triclinic C6H11N3O6 (#2) by ML-r2SCAN+rVV10 -> effective mass of electrons 8 m_0
rhombohedral Gd2PaCr3IrS16 (#160), neutral S vacancy, S-rich by ML-r2SCAN meta-GGA -> formation energy E_f 0.5 eV
Nb3Rh on top of beryllium telluride (001) by ML-r2SCAN meta-GGA -> specific interface energy γi 1.0 J/m2
SrCd2Cu6Si2S10 (Pmn21) by ML-r2SCAN+rVV10, quasi-harmonic to first order -> r2SCAN-calculated average linear thermal expansivity at T = 300 K 11 ppm/°C